Estimated by a model fitted to DFT

monoclinic hafnium oxide (P2₁/c), defect pair of Hf-site Mg and an O self-interstitial | surrogate HSE (remark: shallow levels aren't counted) | transition level below conduction band (+1/0) 4.86 eV
sinoite (disilicon dinitride oxide), defect pair of Si-site As and Si-site Ga | estimated HSE (remark: shallow levels aren't counted) | transition level below conduction band (0/-2) 2.05 eV
tetragonal SrTiO3 (I4/mcm), Ga on Sr's site next to interstitial Ti | estimated HSE (remark: shallow levels aren't counted) | transition level below conduction band (+5/+3) 0.61 eV
zinc blende gallium arsenide, defect pair of Ga-site Cu and Ga-site Li | ML-predicted HSE (remark: shallow levels aren't counted) | transition level below conduction band (0/-1) 1.15 eV
alpha-quartz GeO2 (P3121), Nb on Ge's site next to interstitial Cl | ML-estimated HSE (remark: shallow levels aren't counted) | transition level below conduction band (+2/+1) 3.03 eV
2H-MoS2 (P63/mmc), Ti on Mo's site next to interstitial K | estimated HSE (remark: shallow levels aren't counted) | transition level below conduction band (0/-1) 1.19 eV
wurtzite aluminum nitride (P6₃mc), defect pair of Al-site B and N-site Si | surrogate HSE (remark: shallow levels aren't counted) | transition level below conduction band (+1/0) 3.23 eV
IGZO (P2/m), defect pair of In-site Ag and Ga-site Ca, an ordered alloy | ML-estimated HSE (remark: shallow levels aren't counted) | transition level below conduction band (+1/0) 2.71 eV